Please note that all values here are machine-learned estimates of the indicated method's results, not actual calculations or measurements. Some random noise has been added.

The surrogate HSE06 functional places the binding energy (positive if they attract) (between neutral defects) for Cd on Si's site next to interstitial Ni in diamond cubic Si (Fd-3m) at 1.8 eV.
Surrogate HSE06 | a defect pair of an In-for-Si substitution and an interstitial Ta atom in zinc-blende SiGe (F-43m, chemically ordered alloy) | binding energy for neutral pair from neutral constituents (energy cost of separating the pair) | about 1.2 eV
For a pair made of sulfur in an interstitial position and ruthenium in an interstitial position in Si (elemental silicon), the complex binding energy for neutral pair from neutral constituents (> 0 is attractive) at the surrogate HSE06 level of theory is 0.87 eV.
Using surrogate HSE06, we find that the binding energy of the added interstitial for the complex formed when an extra O atom between lattice sites joins a vacant site bordered by one N in substitutional positions in α-germanium (remark: all defects neutral) is 1.35 eV.
The binding energy of the complex (energy released on pairing) for neutral defects obtained with surrogate HSE06 for interstitial Ag next to interstitial Al in zinc-blende SiGe (F-43m, an ordered alloy) is 0.61 eV.
For reference, the surrogate HSE06 binding energy Eb (neutral defects, energy cost of separating the pair) for a pair made of the Cl interstitial and substitutional Zn in Ge is 1.12 eV.
Estimated complex binding energy (positive = bound) for neutral pair from neutral constituents for Ge on Si's site next to Zn on Si's site in diamond cubic Si (Fd-3m) (surrogate HSE06): 0.55 eV.
Note that the surrogate HSE06 binding energy (positive if they attract) (between neutral defects) for interstitial Au next to interstitial H in diamond-cubic Ge (Fd-3m) is about 1.32 eV.
